## 1L-α-In$_{2}$Se$_{3}$ (octahedral In down) contacted by HfN (100)
ML-r2SCAN+rVV10 with HSE06 band edges results
remark: this method failed a lab check
Schottky barrier height for electrons: -0.43 eV

## 1L-ZrS$_{2}$ contacted by RhTe$_{2}$
ML-r2SCAN+rVV10 with HSE06 band edges results
remark: this method failed a lab check
Schottky barrier height for electrons: 0.31 eV

## 1L-WSSe (S side down) contacted by Ni (111)
ML-r2SCAN+rVV10 with HSE06 band edges results
remark: this method failed a lab check
Schottky barrier height for electrons: 0.69 eV

## 1L-WSe$_{2}$ contacted by Zr (10$\bar{1}$0)
ML-r2SCAN+rVV10 with HSE06 band edges results
remark: this method failed a lab check
Schottky barrier height for electrons: 0.75 eV

## 1L-MoSe$_{2}$ contacted by Ti$_{3}$C$_{2}$Cl$_{2}$
ML-r2SCAN+rVV10 with HSE06 band edges results
remark: this method failed a lab check
Schottky barrier height for electrons: 0.82 eV

## monolayer WSSe (Se side down) on TiN(110)
ML-r2SCAN+rVV10 with HSE06 band edges results
remark: this method failed a lab check
Schottky barrier height for electrons: 0.47 eV

## 1L-InSe contacted by Ru (10$\bar{1}$0)
ML-r2SCAN+rVV10 with HSE06 band edges results
remark: this method failed a lab check
Schottky barrier height for electrons: 1.02 eV

## 1L-PtS$_{2}$ contacted by Sn (101)
ML-r2SCAN+rVV10 with HSE06 band edges results
remark: this method failed a lab check
Schottky barrier height for electrons: 0.78 eV